A fitted model's guesses for materials that may not exist

With ML-r²SCAN, we obtain for PtAl2 on GaSb(110) an energy per unit interface area of 0.77 J/m^2. With ML-r2SCANh, we obtain for orthorhombic CuGa2AsSe2 (Cmc2_1) an electronic part of the relative permittivity (εel) of 9.5. With ML-r2SCAN+U, we obtain for the (100) surface of YVO3 (Pnma) (from the bulk band edges) an E_vac − E_VBM of 4.24 eV. With ML-r2SCAN+rVV10 with HSE06 band edges, we obtain for the cubic Pd(110)/orthorhombic YCrO3(001) contact (remark: this method failed a lab check) a ΦBn of 2.79 eV. With ML-r2SCAN with HSE06 band edges, we obtain for interstitial H in Cu2HfTe2Se (C2/m) (remark: further charges may be stable) an ε(−/0) − Ev of 0.31 eV. Calculations on the cubic KMgF3(100)/cubic CaF2(110) heterojunction with ML-r2SCAN+rVV10 with HSE06 band edges yield a valence-band edge of KMgF3 above that of CaF2 of 0.08 eV. With ML-r²SCAN, we obtain for orthorhombic TaVZnGa5 (Pmm2) a predicted energy band gap of 0.00 eV. Calculations on the GaSb/InP0.9375As0.0625 heterojunction, (001) orientation, at the in-plane lattice constant of GaSb with ML-HSE06 with spin–orbit coupling (remark: this method failed a lab check) yield a valence-band edge of GaSb above that of InAs0.0625P0.9375 of 0.77 eV. With ML-r2SCAN+rVV10, we obtain for tetragonal SnSi2O6 (I-42d) a modulus of elasticity in shear of 21.7 GPa. With ML-r²SCAN, we obtain for tetragonal CsNaSi2O5 (P-4m2) an electronic part of the relative permittivity (εel) of 2.42. Calculations on the (11-1) surface plane of monoclinic YSeS (P2_1/c) with ML-r²SCAN yield a specific surface energy of 0.55 J/m^2. With ML-r2SCAN+rVV10, we obtain for (ZnO)0.559(Al2O3)0.117(ZrO2)0.223(HfO2)0.101 glass (remark: a learned potential made the glass) an energy of formation of -2.68 eV per atom. With ML-r2SCAN+rVV10, we obtain for Fm-3m CaO(100) on Pnma CaSnO3(010) (remark: this method failed a lab check) a work of separation (WoS) of 1.82 J/m^2. With ML-HSE, we obtain for monoclinic Ac4TiO4Se4 (C2/m) an electronic part of the relative permittivity (εel) of 5.88. Calculations on migration of the B vacancy in monoclinic CuB2P2IrOs4 (Pm) (path: the easiest) with ML-r2SCAN on a learned potential's paths yield a diffusion barrier of 2.40 eV. Calculations on the hexagonal Zr(0001)/tetragonal AlInAs2(100) [zincblende (110)] contact with ML-r2SCAN+rVV10 with HSE06 band edges (remark: this method failed a lab check) yield a ΦBn of 0.43 eV.